Interstitial Na in ZnGeO3 (R-3) was studied in an ML model of the study of a defect (r²SCAN, against HSE06's band edges) (remark: further charges may be stable), where its defect formation energy (DFE) with EF at the center of the band gap, under defect-favoring growth conditions equals 1.4 eV.
Within ML-HSE06 hybrid DFT, tetragonal Mn3Ni34O40 (I4/mmm) is found to have an estimated band-gap energy of 3.1 eV.
an a-Pr0.6Y0.4O1.5 gate dielectric on GaN was studied in ML-r²SCAN with hybrid band edges (remark: a learned potential made the glass; this method failed a lab check; 4f levels left out), where its electron barrier height equals 1.4 eV.
the NiNb–a-HfSiO4 interface, with 4.5 interfacial O atoms per nm² was studied in ML-r2SCAN meta-GGA (remark: a learned potential made the glass; this method failed a lab check), where its effective work function equals 4.6 eV.
AlN(000-1) contacted by VP was studied in ML-r2SCAN meta-GGA, where its interface energy per unit area equals 2.3 J/m^2.
monoclinic InVTe4 (C2/m) was studied in ML-HSE06 hybrid DFT, where its estimated band-gap energy equals 0.0 eV.
The (011) surface of triclinic ReYNSeF2 (P-1) was studied in ML-r²SCAN+rVV10, where its surface energy equals 0.8 J/m^2.
Within ML-r2SCAN meta-GGA, amorphous WTaB alloy (atomic ratio W:Ta:B = 55:18:27) (remark: a learned potential made the glass) is found to have a formation energy per atom of 0.0 eV atom⁻¹.